Properties predicted by machine learning (not calculations):

When C28H24Fe2N6O12 (P-1) is calculated with ML-r²SCAN+rVV10, the hole mass is 21.6 m_e.
We ran ML-DFT (r2SCAN) on the (0 1 0) surface plane of LiCdZnGaO4 (No. 7) and found that its surface energy is 0.98 J/m2.
When the (11-20) surface plane of Cd3MnS4 (cadmium manganese sulfide) (No. 156) is calculated with ML-r²SCAN+rVV10, the ionization potential is 6.06 eV.
We ran ML-r²SCAN+rVV10 with HSE06 band edges on CuPd (110) on quartz-structured silica (0001) and found that its electron barrier is 2.61 eV.
We ran ML-DFT (r2SCAN) on Bi3AlO6 (bismuth aluminum oxide) (No. 36) and found that its hole mass is 2.47 m_e.
We ran an ML model of a dielectric-dependent hybrid + spin-orbit coupling on AgTaO3/BiScO3 on KTaO3(001) (remark: this method failed a lab check) and found that its electron barrier from the first layer into the second is 0.53 eV.
When Ca–Ti–Fe metallic glass (70 at.% Ca, 21 at.% Ti and 9 at.% Fe) is calculated with ML-DFT (r2SCAN) (remark: a learned potential made the glass), the density is 2.09 g/cm³.
When Li3CuSe2 (lithium copper selenide) (No. 72) is calculated with ML-DFT (r2SCAN), the formation energy is -1.08 eV/atom.
We ran ML-r²SCAN+rVV10 on amorphous Sb18Ba18Se64 (remark: a learned potential made the glass) and found that its density is 5.07 g/cm³.
When F_Te in GaTe (gallium telluride) (No. 194) is calculated with ML-DD-RSH-CAM (remark: further charges may be stable), the transition level above valence band (+1/0) is 0.30 eV.
We ran ML-r²SCAN+rVV10 with HSE06 band edges on a perovskite potassium tantalate (110)/yellow thallium iodide (001) stack, coincidence cell 2 and found that its valence offset (film less substrate) is -1.97 eV.
We ran ML-r²SCAN+rVV10 on CsTePBr10 (No. 9) and found that its bulk modulus is 11.3 GPa.